# Surrogate-model predictions for materials that may not exist (not first-principles results)

Crystal	Space group	System	Theory	Remark	Result
DyTlTe8As2Au2	Cc	As_Te	ML-HSE	further charges may be stable; 4f levels left out	(+/0) thermodynamic transition level above the valence band edge 0.1 eV
K2PdP2	Cmcm	(001) facet	ML-r²SCAN+rVV10	-	ionization potential 2.5 eV
HfC deposited on CdSe(10-10)	-	-	ML-r²SCAN	-	interface energy E_int 0.4 J m-2
Na2SnCu	R-3m	(0001) facet	ML-r²SCAN	-	work function 2.2 eV
NaBaAsS3	P21/c	-	ML-r²SCAN+rVV10	-	estimated E_gap 2.3 eV
diphosphorus trisulfide	P-1	O_S, in the growth that favours it most	ML-r²SCAN+rVV10 with HSE06 band edges	further charges may be stable	midgap formation energy 0.4 eV
CaSi6Ni21Mo2Pt3	P21/c	-	ML-r²SCAN	-	G 84 GPa
palladium iodate	Pbca	neutral Vac_Pd, Pd-rich	ML-r²SCAN	-	defect formation enthalpy ΔHf 2.6 eV
Ta(110)/antimonene monolayer	-	-	ML-r²SCAN+rVV10 with HSE06 band edges	this method failed a lab check	n-SBH 0.8 eV
Mg2ZnAlSi2As5S	P1	(1-10) facet	ML-r²SCAN	-	surface energy per unit area 0.7 J m-2
BeZnCd2Hg4Te8	P-1	Tm_Hg, in the growth that favours it most	ML-r²SCAN+rVV10 with HSE06 band edges	further charges may be stable	midgap formation energy 1.2 eV
PbOsBr6	C2/c	-	ML-r²SCAN+rVV10	-	hole effective mass 4 m0
Nd2Te4O11	C2/c	(001) facet	ML-r²SCAN	4f levels left out	ionization potential 5.8 eV
monoclinic Ni3Sn4(100)/cubic VFeSb(100) interface	-	-	ML-r²SCAN+rVV10	this method failed a lab check	work of separation 2.8 J m-2
a-Si0.52La0.42Y0.06O1.76	-	-	ML-r²SCAN	a learned potential made the glass	formation energy E_f -3.4 eV per atom
Ag with Mn in solid solution (800 K)	-	-	ML-r²SCAN	-	Gibbs free energy of grain boundary segregation 0.0 eV
Mg3Sc9Co11Ni3	P4/mmm	-	ML-r²SCAN	-	compression modulus 99 GPa
Zn2InNbN4	Pm	-	ML-r²SCAN+rVV10	-	compression modulus 162 GPa
a-Hf0.74Ti0.13Sc0.13O1.935	-	-	ML-r²SCAN with HSE06's shift	a learned potential made the glass; this method failed a lab check	estimated optical band gap Eg from the Tauc plot 4.4 eV
germanium selenide	Pnma	-	ML-optB86b-vdW	-	estimated E_gap 0.7 eV
SrSnO3/BaHf0.25Ge0.75O3 heterojunction on a (001) SrTiO3 substrate	-	-	an ML model of a dielectric-dependent hybrid + SOC	this method failed a lab check	ΔEc (BaHf0.25Ge0.75O3 relative to SrSnO3) -0.3 eV
a-Ge0.36Te0.09S0.55	-	-	an ML model of a learned potential	-	density 3.2 g/cm^3
Zn2SSe	I-42d	(001) surface, from the bulk band edges	ML-r²SCAN+rVV10	-	ionization potential 5.7 eV
TlNiF3	P63/mmc	-	ML-r²SCAN+U and HSE06	-	clamped-ion dielectric permittivity ε(∞) 3.1
EuZrSiO5	C2/c	-	ML-r²SCAN	-	formation energy from the elements -3.4 eV per atom
ZrCr6P4	P-6m2	(11-22) facet	ML-r²SCAN	-	work function 4.1 eV
Ni3Sn4 deposited on Cd2SeTe(110)	-	-	ML-r²SCAN with HSE06 band edges	this method failed a lab check	n-SBH 0.1 eV
K3GeTe3	C2/m	-	ML-PBEsol+U	-	total (electronic + ionic) dielectric constant 9
ZnGeAsP	Cc	Al_Zn	ML-HSE	further charges may be stable	(0/−) thermodynamic transition level above the valence band edge 1.7 eV
Cs6Al2Cd3Te9	P42/mcm	-	ML-r²SCAN+rVV10, quasi-harmonic to first order	-	αV/3 at 300 K (r2SCAN) 22 ×10⁻⁶ K⁻¹
a-Al0.13Te0.18Se0.69	-	-	ML-r²SCAN	a learned potential made the glass	zero-frequency dielectric constant 15
NiGa on InAs(001)	-	-	ML-r²SCAN	-	interface energy E_int 0.9 J m-2